Estimates, from a fitted model

# ML-estimated direct gap [eV]; ML-estimated Young modulus [GPa]; ML-estimated Debye characteristic temperature [K]; ML-estimated formation enthalpy per atom [eV per atom]
K3Lu4NbO10 4.59 140 360 -3.23
trititanium tetranitride 0.96 370 770 -1.55
BaBiW2O8 3.86 90 280 -2.30
Pb0.5Sr0.5Ti0.99Mn0.01O3 3.51 180 410 -2.98
NH4CdCl2.94F0.06 5.48 22 220 -0.86
MgGeLi2 1.11 80 460 -0.42
Zn5InGaTe8 1.63 52 210 -0.52
Ba2YbO4 2.31 110 300 -3.21